Rough figures, taken from calculations and perturbed at random

{"compound": "4H-SiC", "space_group": "P63mc", "system": "S on C's site next to vanadium (V, which isn't a vacancy) on Si's site", "method": "approximate HSE", "binding energy Eb (S_C[+2] + vanadium_Si[-1] ⇌ (S_C-vanadium_Si)[+1], > 0 is attractive) [eV]": 1.91}